Machine-learning estimates, not calculations

Task: estimate the estimated r2SCAN+rVV10 result for Fd-3m LaRh2(100) on Fd-3m C(100) (remark: this method failed a lab check: work of separation).
Answer: work of separation 4.84 J m-2

Task: estimate the estimated r2SCAN+rVV10 result for MoTe₂(001) (P2₁/m) deposited on TiRu(100) (Pm-3m).
Answer: work of separation 2.17 J m-2

Task: estimate the estimated r2SCAN+rVV10 result for I4/mmm In(101) on Pm-3n V3Sb(111).
Answer: work of separation 2.65 J m-2

Q: What does estimated r2SCAN+rVV10 give for Pt₃Si(10-1) (C2/m) deposited on YGe₃(010) (Cmcm)?
A: The work of separation is 3.43 J m-2.

Q: What does estimated r2SCAN+rVV10 give for P63/mmc Cd(10-11) on R-3m Ca2AsI(10-11) (remark: this method failed a lab check: work of separation)?
A: The work of separation is 0.73 J m-2.

Task: estimate the estimated r2SCAN+rVV10 result for Pd₄Se(001) (P-42₁c) deposited on SrZrO₃(100) (Pm-3m) (remark: this method failed a lab check: work of separation).
Answer: work of separation 1.44 J m-2

Q: What does estimated r2SCAN+rVV10 give for HfN(100) (Fm-3m) deposited on LuNbO₄(010) (C2/c) (remark: this method failed a lab check: work of separation)?
A: The work of separation is 1.45 J m-2.

Q: What does estimated r2SCAN+rVV10 give for P42/ncm AuI(001) on I-42d ZnSnSb2(100)?
A: The work of separation is 0.34 J m-2.